Estimates for ideal, clean interfaces

| crystal | theory | remark | work of separation (WoS) [J m⁻²] |
|---|---|---|---|
| Pm-3n W(110) on Pnma Sr3SiO(100) | ML-estimated r2SCAN+rVV10 | this method failed a lab check: work of separation | 2.34 |
| P6/mmm YCo5(0001) on an I4/mcm copper dialuminide (110) substrate | ML-estimated r2SCAN+rVV10 | - | 4.76 |
| Fm-3m cadmium fluoride (110) on a P-43m copper tantalum sulfide (110) substrate | ML-estimated r2SCAN+rVV10 | - | 0.78 |
| Fm-3m silver(110) on a R-3m PtCoO2(01-12) substrate | ML-estimated r2SCAN+rVV10 | - | 1.64 |
| P63/mmc ZrNi3(10-11) on a P63/mmc magnesium(10-10) substrate | ML-estimated r2SCAN+rVV10 | - | 3.36 |
| Fm-3m nickel(100) on an I4/mcm dizirconium silicide (001) substrate | ML-estimated r2SCAN+rVV10 | - | 4.47 |
| P63/mmc Mo2GaC(10-10) on a F-43m boron nitride (110) substrate | ML-estimated r2SCAN+rVV10 | this method failed a lab check: work of separation | 1.13 |
| C2/m niobium ditelluride (20-1) on a P63/mmc copper(II) sulfide (0001) substrate | ML-estimated r2SCAN+rVV10 | - | 0.99 |
| Fm-3m nickel(100) on a C2/m CuAl(10-1) substrate | ML-estimated r2SCAN+rVV10 | - | 4.14 |
| P6/mmm yttrium diboride (11-20) on a P63/mmc vanadium aluminum carbide (0001) substrate | ML-estimated r2SCAN+rVV10 | - | 3.65 |
| Cmcm scandium digermanide (021) on a Pm-3m cesium chloride (110) substrate | ML-estimated r2SCAN+rVV10 | this method failed a lab check: work of separation | 0.37 |
| I4/mmm titanium hydride (112) on a P4/mmm CoPt(100) substrate | ML-estimated r2SCAN+rVV10 | - | 3.69 |
| P42/mnm TiO2(110) on I4/mmm Tb2O2Te(101) | ML-estimated r2SCAN+rVV10 | - | 1.26 |
| F-43m AlAs(111)A on P-3m1 AgScSe2(0001) | ML-estimated r2SCAN+rVV10 | - | 1.32 |
| P6/mmm lithium nitride (10-10) on a Pnma Cd2GeAs4(001) substrate | ML-estimated r2SCAN+rVV10 | - | 0.56 |
| Pm-3m YbIn(111) on R32 Ni3S2(21-31) | ML-estimated r2SCAN+rVV10 | - | 1.95 |